Machine-learning estimates, not calculations

| Compound | Theory | Remark | Ideal work of separation [J m-2] |
|---|---|---|---|
| film of cubic niobium carbide (100) on tetragonal indium(001) | ML-predicted r2SCAN+rVV10 | - | 1.4 |
| film of rhombohedral lanthanum aluminate (11-20) on orthorhombic dicalcium aluminate (010) | ML-predicted r2SCAN+rVV10 | - | 3.36 |
| film of tetragonal zirconium trialuminide (101) on tetragonal bismuth oxyselenide (103) | ML-predicted r2SCAN+rVV10 | this method failed a lab check: work of separation | 1.84 |
| Im-3m K(110) on P2/c Lu2WO6(001) | ML-predicted r2SCAN+rVV10 | this method failed a lab check: work of separation | 1.01 |
| P63/mmc MoTe2(0001) on Fm-3m Tl2PtCl6(111) | ML-predicted r2SCAN+rVV10 | - | 0.36 |
| film of tetragonal Nb5Te4(100) on orthorhombic scandium(III) telluride (001) | ML-predicted r2SCAN+rVV10 | this method failed a lab check: work of separation | 0.26 |
| film of hexagonal ZrNi3(0001) on orthorhombic barium carbonate (100) | ML-predicted r2SCAN+rVV10 | this method failed a lab check: work of separation | 0.94 |
| P-62m Pt2Ge(10-10) on R-3m BaNiF6(10-10) | ML-predicted r2SCAN+rVV10 | this method failed a lab check: work of separation | 1.1 |
| film of rhombohedral bismuth(01-12) on orthorhombic barium chloride (100) | ML-predicted r2SCAN+rVV10 | this method failed a lab check: work of separation | 0.28 |
| Cmcm CaSO4(100) on P42/nmc HfO2(101) | ML-predicted r2SCAN+rVV10 | - | 1.1 |
| film of cubic LaMg2(111) on rhombohedral Ti8C5(0001) | ML-predicted r2SCAN+rVV10 | - | 3.29 |
| film of hexagonal ruthenium(10-10) on cubic PdCu3(110) | ML-predicted r2SCAN+rVV10 | - | 3.87 |
| I4/mmm K2MgH4(001) on Fm-3m SrS(100) | ML-predicted r2SCAN+rVV10 | - | 0.25 |
| TiAl(101) on TaN-ended TaN(0001) (ε-TaN structure) | ML-predicted r2SCAN+rVV10 | this method has passed no lab check, and failed one on pairs that react | 3.44 |
| C2/c LuNbO4(010) on P63/mmc YCuO2(10-10) | ML-predicted r2SCAN+rVV10 | - | 1.29 |
| film of cubic yttrium dihydride (111) on cubic lutetium monosulfide (100) | ML-predicted r2SCAN+rVV10 | - | 0.95 |
| Fm-3m Ag(100) on P-6m2 WC(11-20) | ML-predicted r2SCAN+rVV10 | - | 2.68 |
| P4/mbm V3B2(100) on Pm-3m BaSnO3(100) | ML-predicted r2SCAN+rVV10 | this method failed a lab check: work of separation | 3.45 |
| film of tetragonal platinum manganese (001) on cubic Ir3Ge7(100) | ML-predicted r2SCAN+rVV10 | - | 3.05 |
| Fd-3m Bi2Ir2O7(100) on I-42m Zr3GeO8(001) | ML-predicted r2SCAN+rVV10 | this method failed a lab check: work of separation | 1.47 |
| film of tetragonal strontium peroxide (001) on hexagonal zinc oxide (10-10) | ML-predicted r2SCAN+rVV10 | - | 0.74 |
| Pm-3m Ti3InN(111) on Fd-3m YRh2(111) | ML-predicted r2SCAN+rVV10 | - | 3.32 |
| film of cubic zirconia(110) on rhombohedral gallium oxide (01-12) | ML-predicted r2SCAN+rVV10 | - | 2.03 |
| Fm-3m Pt(110) on Pm-3m NbRh3(100) | ML-predicted r2SCAN+rVV10 | - | 5.67 |
| film of tetragonal diplatinum silicide (112) on tetragonal copper indium sulfide (101) | ML-predicted r2SCAN+rVV10 | this method failed a lab check: work of separation | 1.33 |
| film of cubic vanadium(100) on orthorhombic Hf3AlN(001) | ML-predicted r2SCAN+rVV10 | - | 3.74 |
| film of orthorhombic CsCuO(010) on cubic sodium telluride (111) | ML-predicted r2SCAN+rVV10 | - | 0.4 |
| film of rhombohedral strontium nitride iodide (10-14) on cubic cesium bromide (110) | ML-predicted r2SCAN+rVV10 | - | 0.34 |
| molybdenum(110) deposited on aluminum nitride (11−20) (wurtzite type) | ML-predicted r2SCAN+rVV10 | this method failed its lab check | 2.53 |
| film of cubic holmium arsenide (100) on cubic silicon(100) | ML-predicted r2SCAN+rVV10 | this method failed a lab check: work of separation | 1.37 |
| film of cubic YPd3(110) on tetragonal Ta2Ni(110) | ML-predicted r2SCAN+rVV10 | - | 4.72 |
| barium(110) deposited on hafnium nitride (001) (rock salt type) | ML-predicted r2SCAN+rVV10 | this method has passed no lab check, and failed one on pairs that react | 1.05 |